Estimates from a network trained on simulations for materials that may not exist (not calculations)

[ML-r2SCAN meta-GGA] trigonal Ag2La2S6Ti (space group P-31m, trigonal): estimated derivative of the smallest direct gap with respect to ln V = 1.85 eV